Estimates from a network trained on simulations (not simulated directly).

ML-r2SCAN predicts that hexagonal lithium digermanate (No. 194) has a high-frequency relative permittivity of 3.13. ML-HSE06 predicts that rhombohedral InGaFe₂Bi₂O₉ (No. 161) has a high-frequency relative permittivity of 5.39. ML-r2SCAN gives In2SiSe (I-42d) a high-frequency relative permittivity of 11.2. ML-r2SCAN+U+rVV10 and HSE06 predicts that triclinic CsRbFe₂Br₈ (No. 2) has a high-frequency relative permittivity of 3.14. ML-HSE06 predicts that trigonal CaZnCoF₆ (No. 163) has a high-frequency relative permittivity of 2.18. ML-HSE06 gives triclinic BaSrAgPoI₄Cl₄ (No. 2) a high-frequency relative permittivity of 4.60. ML-r2SCAN+U and HSE06 predicts that trigonal MnSiTeO₆ (No. 149) has a high-frequency relative permittivity of 3.48. ML-r2SCAN gives monoclinic BaSnNbN₃ (No. 14) a high-frequency relative permittivity of 7.38.